Surrogate-model predictions (not simulated directly):

ML-HSE06 + spin-orbit coupling gives the AlSb0.0625P0.9375–Ga0.25Al0.75P heterointerface (substrate: InP(001)) (remark: this method failed a lab check) a hole barrier from the first layer into the second of 0.06 eV.

ML-HSE06 + spin-orbit coupling predicts that AlAs0.25P0.75/ZnS on InP(001) (remark: this method failed a lab check) has a hole barrier from the first layer into the second of 0.56 eV.

ML-HSE06 + spin-orbit coupling gives Zn0.9375Mg0.0625S0.25Se0.625Te0.125/Hg0.3125Zn0.6875S on GaAs(001) (remark: this method failed a lab check) a hole barrier from the first layer into the second of 0.43 eV.

ML-HSE06 + spin-orbit coupling predicts that ZnTe/In0.5625Al0.0625Ga0.375As on InP(001) (remark: this method failed a lab check) has a hole barrier from the first layer into the second of 0.12 eV.

ML-HSE06 + spin-orbit coupling predicts that In0.9375Ga0.0625P/In0.1875Al0.8125As0.4375P0.5625 on InP(001) (remark: this method failed a lab check) has a hole barrier from the first layer into the second of 0.00 eV.

ML-HSE06 + spin-orbit coupling predicts that the Ga0.875Al0.125As–Ge heterointerface (substrate: Si0.40625Ge0.59375(001)) (remark: this method failed a lab check) has a hole barrier from the first layer into the second of -0.66 eV.

ML-HSE06 + spin-orbit coupling predicts that the MgS–Al0.4375Ga0.5625As0.625Sb0.375 heterointerface (substrate: GaAs(001)) (remark: this method failed a lab check) has a hole barrier from the first layer into the second of -2.49 eV.

ML-HSE06 + spin-orbit coupling predicts that In0.1875Al0.375Ga0.4375As/AlAs0.5625P0.4375 on AlAs0.6875Sb0.3125(001) (remark: this method failed a lab check) has a hole barrier from the first layer into the second of 0.40 eV.

ML-HSE06 + spin-orbit coupling gives the AlAs–Ga0.125Al0.875P heterointerface (substrate: Al0.375Ga0.625P(001)) (remark: this method failed a lab check) a hole barrier from the first layer into the second of 0.66 eV.

ML-HSE06 + spin-orbit coupling predicts that the Ga0.25In0.75P–Ga0.5625Al0.4375As heterointerface (substrate: InP(110)) (remark: this method failed a lab check) has a hole barrier from the first layer into the second of -0.28 eV.

ML-HSE06 + spin-orbit coupling gives the In0.3125Ga0.6875As0.4375P0.5625–GaSb0.375As0.625 heterointerface (substrate: InP(110)) (remark: this method failed a lab check) a hole barrier from the first layer into the second of -0.44 eV.

ML-HSE06 + spin-orbit coupling gives the Ga0.375In0.625As–Cd0.8125Hg0.1875Se heterointerface (substrate: InP(001)) (remark: this method failed a lab check) a hole barrier from the first layer into the second of 0.55 eV.

ML-HSE06 + spin-orbit coupling gives the Sn0.125Ge0.875–Si0.0625Ge0.84375Sn0.09375 heterointerface (substrate: AlAs(001)) (remark: this method failed a lab check) a hole barrier from the first layer into the second of 0.10 eV.

ML-HSE06 + spin-orbit coupling predicts that the In0.6875Ga0.3125As0.75P0.25–In0.625Al0.375P0.6875Sb0.3125 heterointerface (substrate: GaAs(001)) (remark: this method failed a lab check) has a hole barrier from the first layer into the second of -0.18 eV.

ML-HSE06 + spin-orbit coupling gives the AlP–Ga0.875In0.125P heterointerface (substrate: InAs(001)) (remark: this method failed a lab check) a hole barrier from the first layer into the second of -0.46 eV.

ML-HSE06 + spin-orbit coupling gives the Cd0.6875Hg0.3125S–In0.1875Al0.3125Ga0.5As heterointerface (substrate: InP(001)) (remark: this method failed a lab check) a hole barrier from the first layer into the second of -0.99 eV.